Estimates, from a fitted model

For each compound: ML-estimated coefficient of thermal conductivity [W m⁻¹ K⁻¹]; ML-estimated melting temperature T_m [kelvins]
SmGaS3O12: 1.9, 950
CdTe0.89Se0.11: 2.4, 1300
Cu3GeSe4: 5.1, 1000
NaLu(WO4)2: 2.8, 1500
MnAlAsP2: 4.1, 1200
Pb0.68Sn0.32S (Pnma): 0.57, 1100
Al2MgSe4: 2.5, 1400
Ti2Pr2O7: 1.8, 2000
KSbTe2: 0.80, 910
P2O: 13, 730
YNbP: 15, 2300
AgGa5S8: 1.9, 1300
Zr2Cd6GeS12: 0.9, 1300
Nb2PtSe6: 4.8, 1500
Ti4SnTe4: 1.2, 1500
Ag3NbS3.9Se0.1: 0.9, 1100
AlTaSe4 (C2/m, #12): 2.2, 1300
SmTeP: 1.6, 1700
RbY(WO4)2: 2.8, 1600
Tl2ZnS4: 0.8, 850
KNbGe3O9: 2.0, 1500
S1.87RuO0.05: 16, 1900
Al2In3Te8: 0.76, 1000
La0.01Sr1.99Nb2O7: 1.4, 1800